{"compound": "SbSe5", "space_group": "P2/m", "method": "ML-r2SCAN, from the Fermi surface", "mean plasma frequency [eV]": 3.17}